Machine-learning estimates for known or invented materials:

Task: estimate the ML-r2SCAN result for Al0.81Si0.19OxNy glass (N/(N+O) = 0.44) (remark: a learned potential made the glass).
Answer: static dielectric constant 9.1

Q: What does ML-r2SCAN give for Si0.6Al0.23Zn0.1B0.07O1.75 glass (remark: a learned potential made the glass)?
A: The static dielectric constant is 5.05.

Task: estimate the ML-r2SCAN result for Si0.72Ca0.28OxNy glass (N/(N+O) = 0.64) (remark: a learned potential made the glass).
Answer: static dielectric constant 9.9

Q: What does ML-r2SCAN give for Al0.34La0.25Mg0.23Si0.18O1.475 glass (remark: a learned potential made the glass)?
A: The static dielectric constant is 12.1.

Task: estimate the ML-r2SCAN result for Al0.71Si0.22Hf0.04Ti0.03O1.645 glass (remark: a learned potential made the glass).
Answer: static dielectric constant 8.0

Q: What does ML-r2SCAN give for Ga40Te46Y14 glass (remark: a learned potential made the glass)?
A: The static dielectric constant is 17.8.

Q: What does ML-r2SCAN give for Hf0.84Mg0.16OxNy glass (N/(N+O) = 0.39) (remark: a learned potential made the glass)?
A: The static dielectric constant is 22.4.

Q: What does ML-r2SCAN give for Ta0.51Pb0.3Hf0.19O1.955 glass (remark: a learned potential made the glass)?
A: The static dielectric constant is 20.1.